Machine-learning estimates, not calculations

1. 4H-silicon carbide, interstitial N next to a Be-for-Si substitution: estimated HSE06 (remark: shallow levels aren't counted) (2+/+) charge transition level above the VBM 0.13 eV
2. calcium fluoride (space group #225), Si-for-Ca substitution next to an As-for-Ca substitution: ML-estimated HSE06 (remark: shallow levels aren't counted) (3-/5-) charge transition level above the VBM 9.16 eV
3. monoclinic hafnium oxide, Li-for-Hf substitution next to a C-for-O substitution: surrogate HSE06 (remark: shallow levels aren't counted) (2-/3-) charge transition level above the VBM 4.16 eV
4. α-alumina (space group #167), interstitial Cr next to a Cl-for-O substitution: ML-HSE06 (remark: shallow levels aren't counted) (3+/2+) charge transition level above the VBM 3.08 eV
5. hexagonal lanthanum oxide (space group #164), interstitial Mn next to a Cd-for-La substitution: surrogate HSE06 (remark: shallow levels aren't counted) (+/0) charge transition level above the VBM 2.93 eV
6. 2H-tungsten disulfide (space group #194), Ni-for-W substitution next to a Ge-for-W substitution: ML-predicted HSE06 (remark: shallow levels aren't counted) (0/-) charge transition level above the VBM 0.19 eV
7. silicon, interstitial Ni next to interstitial Fe: ML-predicted HSE06 (remark: shallow levels aren't counted) (+/0) charge transition level above the VBM 0.74 eV
8. rutile TiO2 (space group P42/mnm), Ca on Ti's site next to Te on O's site: ML-predicted HSE06 (remark: shallow levels aren't counted) (4+/2+) charge transition level above the VBM 0.94 eV
9. α-quartz SiO2 (space group P3221), B on Si's site next to Te on O's site: estimated HSE06 (remark: shallow levels aren't counted) (3+/+) charge transition level above the VBM 0.59 eV
10. wurtzite AlN (space group P63mc), Fe on Al's site next to I on N's site: surrogate HSE06 (remark: shallow levels aren't counted) (0/-) charge transition level above the VBM 4.95 eV
11. HfSiO4 (space group I41/amd), Ni on Si's site next to Sn on Si's site: ML-HSE06 (remark: shallow levels aren't counted) (-/2-) charge transition level above the VBM 3.02 eV
12. beta-gallium oxide (space group #12), interstitial Cr next to interstitial Be: ML-estimated HSE06 (remark: shallow levels aren't counted) (4+/3+) charge transition level above the VBM 2.3 eV
13. zinc-blende GaP (space group F-43m), S on P's site next to Zr on Ga's site: ML-HSE06 (remark: shallow levels aren't counted) (+/0) charge transition level above the VBM 1.57 eV
14. boron nitride (space group #216), Mg-for-B substitution next to a C-for-N substitution: ML-estimated HSE06 (remark: shallow levels aren't counted) (3+/2+) charge transition level above the VBM 0.1 eV
15. beta-Si3N4 (space group P63/m), Cd on Si's site next to Na on Si's site: ML-predicted HSE06 (remark: shallow levels aren't counted) (3-/4-) charge transition level above the VBM 3.02 eV
16. sinoite (disilicon dinitride oxide), Ta-for-Si substitution next to N on the Si site: ML-HSE06 (remark: shallow levels aren't counted) (2-/3-) charge transition level above the VBM 5.97 eV